Machine-learning estimates, not calculations

formula & functional & remark & interface separation energy [J m-2] \\
\hline
P-6m2 LiPd(0001) on P6/mmm NbB2(0001) & ML-predicted r2SCAN+rVV10 & - & 4.1 \\
fcc Rh(111) on a tetragonal Ba$_2$PbO$_4$(112) substrate & ML-predicted r2SCAN+rVV10 & this method failed a lab check: work of separation & 1.9 \\
rhombohedral CrI$_3$(0001) on a trigonal CaMg$_2$N$_2$(0001) substrate & ML-predicted r2SCAN+rVV10 & - & 0.4 \\
orthorhombic AuSn$_4$(010) on a body-centered tetragonal In(001) substrate & ML-predicted r2SCAN+rVV10 & - & 0.8 \\
cubic Mo$_3$Ge(100) on a rhombohedral Ni$_3$S$_2$(10$\bar{1}$1) substrate & ML-predicted r2SCAN+rVV10 & - & 2.9 \\
Pbam Ru5Si3(010) on P6/mmm YbSi2(10-11) & ML-predicted r2SCAN+rVV10 & - & 3.8 \\
I4/mmm TiAl3(001) on Pnma Sb2S3(100) & ML-predicted r2SCAN+rVV10 & this method failed a lab check: work of separation & 2 \\
cubic Ca(110) on a CdSb-type ZnAs(010) substrate & ML-predicted r2SCAN+rVV10 & this method failed a lab check: work of separation & 2.4 \\
P4/mmm MnPt(001) on P63/mmc PtSn(10-11) & ML-predicted r2SCAN+rVV10 & - & 3.4 \\
I4/mcm Fe2B(211) on P4/mmm MnPd(001) & ML-predicted r2SCAN+rVV10 & - & 4.2 \\
tetragonal CuAl$_2$(110) on an orthorhombic CaB$_2$O$_4$(001) substrate & ML-predicted r2SCAN+rVV10 & this method failed a lab check: work of separation & 0.6 \\
tetragonal NbP(001) on a 413 MAX phase AlTi$_4$N$_3$(0001) substrate & ML-predicted r2SCAN+rVV10 & - & 4.6 \\
hexagonal MoTe$_2$(0001) on a cubic TbNiSb(110) substrate & ML-predicted r2SCAN+rVV10 & - & 0.8 \\
bcc Mo(100) on a cubic ZrC(100) substrate & ML-predicted r2SCAN+rVV10 & - & 3.3 \\
cubic SrTl(110) on a cubic InP(110) substrate & ML-predicted r2SCAN+rVV10 & this method failed a lab check: work of separation & 1.5 \\
Im-3m Ta(110) on I4/mmm TiAl3(101) & ML-predicted r2SCAN+rVV10 & - & 3.8 \\